{"compound": "Ba3In2Ni7", "space_group": "No. 166", "method": "ML-r²SCAN", "volume per atom [Å³/atom]": 19.8}
{"compound": "AuLa2Pt", "space_group": "No. 123", "method": "ML-r²SCAN", "unscreened Drude plasma energy [eV]": 5.52}
{"compound": "Ca3Fe10Y4", "space_group": "No. 64", "method": "ML-r²SCAN", "total density of states (TDOS) at EF [per eV per atom]": 0.72}
{"compound": "CuGa2MnPt4", "space_group": "No. 123", "method": "ML-r²SCAN", "cohesive energy including spin-orbit coupling [eV per atom]": 4.71}
{"compound": "AsCCo2Y", "space_group": "No. 160", "method": "ML-r²SCAN", "FM stabilisation energy against the most favourable competing order [meV per magnetic atom]": -1}
{"compound": "V4GeN2As", "space_group": "P-6m2", "method": "ML-r²SCAN", "smallest principal Drude plasma energy ħω_p [eV]": 2.43}
{"compound": "F7Mo2O2", "space_group": "No. 12", "method": "ML-r2SCAN+rVV10", "λ × ρ0 [×10⁻¹⁶ Ω m²]": 45.9}
{"compound": "MgO (100) deposited on Ge3N4 (10-10)", "method": "ML-r2SCAN+rVV10 with HSE06 band edges", "ΔEc (MgO relative to Ge3N4) [eV]": 1.41}
{"compound": "InW", "space_group": "Amm2", "method": "ML-r²SCAN", "estimated Eg (with SOC) [eV]": 0.00}
{"compound": "BiO8P2Y", "space_group": "No. 119", "method": "ML-HSE", "birefringence": 0.111}
{"compound": "KLiMg2SeTe2", "space_group": "No. 4", "system": "at 300 K", "method": "ML-r2SCAN+rVV10", "50% quantile of the κL-weighted phonon frequency distribution [cm⁻¹]": 31.1}
{"compound": "Ag9BO6", "space_group": "No. 1", "method": "ML-r²SCAN", "C13 [GPa]": 76}
{"compound": "Fm-3m KBr(100) on P2/c InTaO4(010)", "method": "ML-r2SCAN+rVV10", "interface dipole [eV]": -1.37}
{"compound": "F3HK2O5STe", "space_group": "No. 14", "method": "ML-r²SCAN", "cohesive energy including spin-orbit coupling [eV per atom]": 3.92}
{"compound": "ClH2S2Y", "space_group": "No. 11", "method": "ML-r2SCAN+rVV10", "m*_DOS (electrons) [m0]": 1.00}
{"compound": "Mg30NiS32Zn", "space_group": "No. 123", "method": "ML-r2SCAN+U shifted to the HSE06 gap", "α at 589 nm (direct transitions only) [per μm]": 0.0}